Estimated by a model fitted to DFT

{"formula": "α-quartz GeO2", "case": "pair made of substitutional silicon on the germanium site and interstitial cobalt", "xc": "ML-HSE", "binding energy E_b (neutral pair from neutral constituents, energy released on pairing) [eV]": 0.13}
{"formula": "monoclinic HfO2", "sg": "P2_1/c", "case": "pair made of interstitial potassium and interstitial lithium", "xc": "ML-HSE", "binding energy E_b (Fermi level at the host's own trapped hole's level, energy released on pairing) [eV]": -0.08}
{"formula": "alpha-Al2O3", "sg": "R-3c", "case": "pair made of substitutional copper on the aluminum site and substitutional hafnium on the aluminum site", "xc": "estimated HSE", "binding energy E_b (neutral pair from neutral constituents, energy released on pairing) [eV]": 6.12}
{"formula": "h-BN", "case": "pair made of a nitrogen-on-boron antisite and a boron vacancy", "xc": "surrogate HSE", "binding energy E_b (N_B (q = +1) + V_B (q = 0) → (N_B-V_B) (q = +1), energy released on pairing) [eV]": 2.27}
{"formula": "wurtzite AlN", "sg": "P63mc", "case": "As on N's site next to Sc on Al's site", "xc": "ML-estimated HSE", "binding energy E_b (E_F = E_v + E_g/2, energy released on pairing) [eV]": -0.05}
{"formula": "bixbyite Y2O3", "case": "pair made of substitutional phosphorus on the oxygen site and an yttrium vacancy", "xc": "estimated HSE", "binding energy E_b (P_O (q = 0) + V_Y (q = -3) → (P_O-V_Y) (q = -3), energy released on pairing) [eV]": 1.18}
{"formula": "2H-WSe2", "case": "pair made of substitutional fluorine on the selenium site and substitutional phosphorus on the selenium site", "xc": "surrogate HSE", "binding energy E_b (E_F = E_v + E_g/2, energy released on pairing) [eV]": 0.6}
{"formula": "wurtzite GaN", "sg": "P63mc", "case": "As on N's site next to interstitial Na", "xc": "ML-predicted HSE", "binding energy E_b (As_N (q = 0) + Na_i (q = +1) → (As_N-Na_i) (q = +1), energy released on pairing) [eV]": 0.26}
{"formula": "4H-SiC", "case": "pair made of substitutional nitrogen on the silicon site and substitutional oxygen on the carbon site", "xc": "ML-estimated HSE", "binding energy E_b (N_Si (q = 0) + O_C (q = +1) → (N_Si-O_C) (q = +1), energy released on pairing) [eV]": 3.44}
{"formula": "zinc-blende SiGe", "case": "pair made of substitutional boron on the silicon site and substitutional phosphorus on the germanium site, alloy with ordered site occupancy", "xc": "surrogate HSE", "binding energy E_b (B_Si (q = -1) + P_Ge (q = +1) → (B_Si-P_Ge) (q = 0), energy released on pairing) [eV]": 0.3}
{"formula": "zinc-blende InP", "sg": "F-43m", "case": "pair made of substitutional gallium on the phosphorus site and substitutional magnesium on the indium site", "xc": "ML-HSE", "binding energy E_b (p-type limit, E_F = E_v, energy released on pairing) [eV]": 1.7}
{"formula": "2H-WS2", "sg": "P6_3/mmc", "case": "pair made of substitutional hafnium on the tungsten site and interstitial chromium", "xc": "ML-HSE", "binding energy E_b (Hf_W (q = -2) + Cr_i (q = +2) → (Hf_W-Cr_i) (q = 0), energy released on pairing) [eV]": 2.2}